{"formula": "monoclinic ZnSn2F6", "sg": "P2_1/c, no. 14", "xc": "ML-DFT-r2SCAN", "intensity of the strongest IR band [km/mol]": 461}